Estimates from a network trained on simulations for real and hypothetical materials (not calculations)

manganese aluminum boride MnAlB4 [Pbam], Mn_Al + Al_Mn antisite pair, charge: 0
functional: ML-r2SCAN meta-GGA
close anti-site pair energy: 1.28 eV

Gd3Ga3Ge3RhAu (131) surface [Cmmm]
functional: ML-r2SCAN meta-GGA
surface formation energy: 1.10 J m-2

CaMg2Sb2 [P-3m1], (0001) surface
functional: ML-r2SCAN meta-GGA
valence band maximum below the vacuum level: 3.96 eV

ZrGeO4 (100) surface [I4_1/amd], from the bulk band edges
functional: ML-HSE06 hybrid DFT
valence band maximum below the vacuum level: 9.03 eV